Surrogate-model predictions

| compound | functional | remark | work of separation [J/m2] |
|---|---|---|---|
| NbSe3(10-1) on a Nd2O3(0001) substrate | ML-estimated r²SCAN+rVV10 | this method failed a lab check: work of separation | 0.41 |